Compound; Symmetry; Case; Functional; Remark; Result
Sc2MnInC; P4/mmm; -; ML-r²SCAN; -; unscreened plasma frequency 2.66 eV
Pt5Ge7; Pm; -; ML-r²SCAN+D4; -; heat of formation -0.40 eV atom⁻¹
TiN(001) on ZnWO4(010) (wolframite structure); -; -; ML-r²SCAN+rVV10 with HSE06 band edges; -; n-SBH 0.16 eV
Sc3Hg10Se6S8; P-6m2; -; ML-r²SCAN+rVV10; -; modulus of rigidity 12.8 GPa
amorphous P0.36Y0.34B0.3O1.86; -; -; ML-r²SCAN; a learned potential made the glass; low-frequency dielectric constant 8.1
Hg3CrO4S2; #14; bromine substitutional on sulfur; ML-HSE; further charges may be stable; transition level ε(1+/0) measured from the VBM 1.60 eV
SrLaNiTaO6; #216; -; ML-r²SCAN+U; -; effective mass of electrons 3.8 m₀
NaNpTe2O8; P-1; O on Te's site; ML-HSE; further charges may be stable; transition level ε(1+/0) measured from the VBM 1.01 eV